Surrogate-model predictions for real and hypothetical materials:

Bi<sub>25</sub>FeO<sub>39</sub> in R3, for T = 300 K
functional: ML-r²SCAN+U
κ<sub>lat</sub> without phonon-isotope scattering: 1.08 W/m-K

Ta<sub>2</sub>O<sub>3</sub>(SeO<sub>3</sub>)<sub>2</sub> in C2/m
functional: ML-r2SCAN
lattice contribution to the thermal conductivity at 300 K (directional average, single isotope per element, r2SCAN + BTE): 2.97 W/m-K

Nd9AlGa2Ni3S21 in Pm
functional: ML-r2SCAN
lattice contribution to the thermal conductivity at 300 K (directional average, single isotope per element, r2SCAN + BTE): 1.11 W/m-K

DySb<sub>3</sub>Se<sub>6</sub> in P2<sub>1</sub>/m
functional: ML-r2SCAN
lattice contribution to the thermal conductivity at 300 K (directional average, single isotope per element, r2SCAN + BTE): 0.95 W/m-K

Al<sub>5</sub>As<sub>3</sub>Te<sub>3</sub> in Pmm2
functional: ML-r2SCAN
lattice contribution to the thermal conductivity at 300 K (directional average, single isotope per element, r2SCAN + BTE): 10.5 W/m-K

Ca<sub>3</sub>AlSb<sub>3</sub> in Cmce, for T = 300 K
functional: ML-r²SCAN+rVV10
κ<sub>lat</sub> without phonon-isotope scattering: 1.69 W/m-K

ordered Sc<sub>3</sub>BiTe<sub>4.5</sub>S<sub>1.5</sub> in R3m, for T = 300 K
functional: ML-r²SCAN+rVV10
κ<sub>lat</sub> without phonon-isotope scattering: 2.08 W/m-K

MgGeSiO5 in P3m1, at 300 K
functional: ML-r2SCAN
κ<sub>lat</sub> without phonon-isotope scattering: 13.2 W/m-K

Ni<sub>3</sub>Sb<sub>2</sub>P<sub>2</sub>O<sub>12</sub> in C2/c, for T = 300 K
functional: ML-r²SCAN+U+rVV10
κ<sub>lat</sub> without phonon-isotope scattering: 2.92 W/m-K

Pb<sub>3</sub>Sc<sub>4</sub>O<sub>12</sub> in R3, for T = 300 K
functional: ML-r2SCAN
κ<sub>lat</sub> without phonon-isotope scattering: 3.9 W/m-K

Ag<sub>2</sub>ZnP<sub>2</sub>S<sub>6</sub> in C2/c, for T = 300 K
functional: ML-r²SCAN+rVV10
κ<sub>lat</sub> without phonon-isotope scattering: 0.90 W/m-K

TiF4 in P-421m, at 300 K
functional: ML-r2SCAN
κ<sub>lat</sub> without phonon-isotope scattering: 1.69 W/m-K

Cu<sub>2</sub>InGeS<sub>4</sub> in P-1, for T = 300 K
functional: ML-r2SCAN
κ<sub>lat</sub> without phonon-isotope scattering: 2.99 W/m-K

Ni<sub>2</sub>GeCN<sub>4</sub> in Pmn2<sub>1</sub>
functional: ML-r2SCAN
lattice contribution to the thermal conductivity at 300 K (directional average, single isotope per element, r2SCAN + BTE): 15.5 W/m-K

LaHfO<sub>2</sub>(AsO<sub>4</sub>) in P2/c, for T = 300 K
functional: ML-r²SCAN+rVV10
κ<sub>lat</sub> without phonon-isotope scattering: 3.4 W/m-K

NaAgSb<sub>2</sub> in P2<sub>1</sub>2<sub>1</sub>2<sub>1</sub>
functional: ML-r2SCAN
lattice contribution to the thermal conductivity at 300 K (directional average, single isotope per element, r2SCAN + BTE): 0.64 W/m-K

ordered Ba<sub>1.5</sub>Sr<sub>1.5</sub>Sb<sub>2</sub>Te<sub>3.5</sub>Se<sub>2.5</sub> in Pm, for T = 300 K
functional: ML-r²SCAN+rVV10
κ<sub>lat</sub> without phonon-isotope scattering: 0.76 W/m-K

SrMoO<sub>4</sub> in P2<sub>1</sub>/c, temperature: 300
functional: ML-r2SCAN
lattice contribution to the thermal conductivity at 300 K (directional average, single isotope per element, r2SCAN + BTE): 0.90 W/m-K

Cd<sub>2</sub>Ge<sub>3</sub>O<sub>8</sub> in C2/m
functional: ML-r2SCAN
lattice contribution to the thermal conductivity at 300 K (directional average, single isotope per element, r2SCAN + BTE): 8.4 W/m-K

matlockite-type CeOBr, for T = 300 K
functional: ML-r²SCAN+rVV10
κ<sub>lat</sub> without phonon-isotope scattering: 4.8 W/m-K

Ca5N2Se2 in C2/m, at 300 K
functional: ML-r²SCAN+rVV10
κ<sub>lat</sub> without phonon-isotope scattering: 2.90 W/m-K

RbNa<sub>2</sub>NbO<sub>4</sub> in I-42m
functional: ML-r2SCAN
lattice contribution to the thermal conductivity at 300 K (directional average, single isotope per element, r2SCAN + BTE): 2.60 W/m-K

SrMgUO<sub>5</sub> in C2/c, temperature: 300
functional: ML-r2SCAN
lattice contribution to the thermal conductivity at 300 K (directional average, single isotope per element, r2SCAN + BTE): 2.88 W/m-K

MgSc<sub>2</sub>SnO<sub>6</sub> in R3, for T = 300 K
functional: ML-r2SCAN
κ<sub>lat</sub> without phonon-isotope scattering: 11.1 W/m-K

LaZn2VN4 in Cm, temperature: 300
functional: ML-r2SCAN
lattice contribution to the thermal conductivity at 300 K (directional average, single isotope per element, r2SCAN + BTE): 4.3 W/m-K

Al(AsO3)3 in P63, at 300 K
functional: ML-r2SCAN
κ<sub>lat</sub> without phonon-isotope scattering: 3.07 W/m-K

Li<sub>2</sub>AuSc<sub>2</sub>O<sub>4</sub>Cl in R-3m, for T = 300 K
functional: ML-r2SCAN
κ<sub>lat</sub> without phonon-isotope scattering: 7.5 W/m-K

BiSeBr in Pnma, at 300 K
functional: ML-r²SCAN+rVV10
κ<sub>lat</sub> without phonon-isotope scattering: 1.06 W/m-K

YCoTe in F-43m, for T = 300 K
functional: ML-r²SCAN+rVV10
κ<sub>lat</sub> without phonon-isotope scattering: 9.4 W/m-K

BaHo2PdO5 in P4/mbm, temperature: 300
functional: ML-r2SCAN
lattice contribution to the thermal conductivity at 300 K (directional average, single isotope per element, r2SCAN + BTE): 3.13 W/m-K

H<sub>3</sub>IrHgSb<sub>9</sub>Te<sub>3</sub> in R3, temperature: 300
functional: ML-r2SCAN
lattice contribution to the thermal conductivity at 300 K (directional average, single isotope per element, r2SCAN + BTE): 1.17 W/m-K

Ba<sub>6</sub>Al<sub>6</sub>Ge<sub>4</sub>Te<sub>17</sub>Se<sub>2</sub> in Imm2, temperature: 300
functional: ML-r²SCAN+rVV10
lattice contribution to the thermal conductivity at 300 K (directional average, single isotope per element, r2SCAN + BTE): 0.45 W/m-K